## AGGS (AgGaGeS<sub>4</sub>) in I-4, no. 82, S-site F, in the growth that favours it most
ML-r²SCAN with HSE06 band edges results
remark: further charges may be stable
formation energy with Fermi level in mid gap: 1.31 eV

## BaGaIO6 in Pmm2, interstitial O, in the growth that favours it most
ML-r²SCAN with HSE06 band edges results
remark: further charges may be stable
formation energy with Fermi level in mid gap: 2.62 eV

## Zn<sub>4</sub>Se<sub>3</sub>S in P-43m, no. 215, Se-site F, in the growth that favours it most
ML-r²SCAN with HSE06 band edges results
remark: further charges may be stable
formation energy with Fermi level in mid gap: 1.02 eV

## ZnGaAsS in R3m, no. 160, S-site N, in the growth that favours it most
ML-r²SCAN with HSE06 band edges results
remark: further charges may be stable
formation energy with Fermi level in mid gap: 0.90 eV

## SrHf<sub>2</sub>F<sub>10</sub> in P4/n, no. 85, vacancy on the F sublattice, in the growth that favours it most
ML-r²SCAN with HSE06 band edges results
remark: further charges may be stable
formation energy with Fermi level in mid gap: -1.71 eV

## lanthanum scandate (LaScO<sub>3</sub>) in Pnma, no. 62, La-site Mg, in the growth that favours it most
ML-r²SCAN with HSE06 band edges results
remark: further charges may be stable
formation energy with Fermi level in mid gap: 0.43 eV

## copper indium diselenide (CuInSe<sub>2</sub>) in I-42d, no. 122, Cu-site Li, in the growth that favours it most
ML-r²SCAN with HSE06 band edges results
remark: further charges may be stable
formation energy with Fermi level in mid gap: 0.09 eV

## Sr<sub>2</sub>Zn<sub>2</sub>O<sub>2</sub>TeS in P3m1, no. 156, vacancy on the Te sublattice, in the growth that favours it most
ML-r²SCAN with HSE06 band edges results
remark: further charges may be stable
formation energy with Fermi level in mid gap: 1.25 eV

## Sc2Se3 in Fddd, Al on Sc's site, in the growth that favours it most
ML-r²SCAN with HSE06 band edges results
remark: further charges may be stable
formation energy with Fermi level in mid gap: 0.44 eV

## Cd<sub>3</sub>BeSe<sub>4</sub> in P-43m, no. 215, Be-site Al, in the growth that favours it most
ML-r²SCAN+rVV10 with HSE06 band edges results
remark: further charges may be stable
formation energy with Fermi level in mid gap: -0.70 eV

## SrCa<sub>3</sub>Ge<sub>2</sub> in Pmc2<sub>1</sub>, no. 26, H interstitial, in the growth that favours it most
ML-r²SCAN with HSE06 band edges results
remark: further charges may be stable
formation energy with Fermi level in mid gap: 0.58 eV

## orthorhombic bismuth tantalate, Bi-site vanadium
an ML model of the study of a defect (r²SCAN, against HSE06's band edges) results
remark: further charges may be stable
defect's formation energy in mid-gap, under the growth that favours it: 1.59 eV

## CsAsTe2 in C2/c, interstitial Ni
an ML model of the study of a defect (r²SCAN+rVV10, against HSE06's band edges) results
remark: further charges may be stable
defect's formation energy in mid-gap, under the growth that favours it: 1.35 eV

## Ti2Pt2SnGe in Pm, interstitial C, in the growth that favours it most
ML-r²SCAN with HSE06 band edges results
remark: further charges may be stable
formation energy with Fermi level in mid gap: 4.48 eV

## Zn<sub>4</sub>TeSe<sub>2</sub>S in I-42m, no. 121, vacancy on the Zn sublattice, in the growth that favours it most
ML-r²SCAN with HSE06 band edges results
remark: further charges may be stable
formation energy with Fermi level in mid gap: 1.09 eV

## lanthanum diarsenide (LaAs<sub>2</sub>) in P2<sub>1</sub>/c, no. 14, As-site S, in the growth that favours it most
ML-r²SCAN+rVV10 with HSE06 band edges results
remark: further charges may be stable
formation energy with Fermi level in mid gap: 1.00 eV

## Zn2TeS in Cm, Al on Zn's site, in the growth that favours it most
ML-r²SCAN with HSE06 band edges results
remark: further charges may be stable
formation energy with Fermi level in mid gap: 0.25 eV

## SbSe<sub>2</sub> in C2/m, no. 12, Se-site Sn, in the growth that favours it most
ML-r²SCAN+rVV10 with HSE06 band edges results
remark: further charges may be stable
formation energy with Fermi level in mid gap: 1.88 eV

## Ag3SiP7 in P21/m, interstitial H, in the growth that favours it most
ML-r²SCAN+rVV10 with HSE06 band edges results
remark: further charges may be stable
formation energy with Fermi level in mid gap: 1.42 eV

## K2AgSb in Cmcm, Y on Ag's site, in the growth that favours it most
ML-r²SCAN+rVV10 with HSE06 band edges results
remark: further charges may be stable
formation energy with Fermi level in mid gap: 2.61 eV

## TlTaS<sub>3</sub> in Pnma, no. 62, S-site Cl, in the growth that favours it most
ML-r²SCAN with HSE06 band edges results
remark: further charges may be stable
formation energy with Fermi level in mid gap: -0.25 eV

## ZnTiO3 in Pnma, Er on Zn's site, in the growth that favours it most
ML-r²SCAN with HSE06 band edges results
remark: further charges may be stable
formation energy with Fermi level in mid gap: -0.53 eV

## Pb<sub>3</sub>Al<sub>3</sub>Ge<sub>2</sub>SbO<sub>14</sub> in P321, no. 150, Pb-site Fe, in the growth that favours it most
ML-r²SCAN with HSE06 band edges results
remark: further charges may be stable
formation energy with Fermi level in mid gap: 1.41 eV

## indium monotelluride (InTe) in R3m, no. 160, Te-site As, in the growth that favours it most
ML-r²SCAN+rVV10 with HSE06 band edges results
remark: further charges may be stable
formation energy with Fermi level in mid gap: 0.32 eV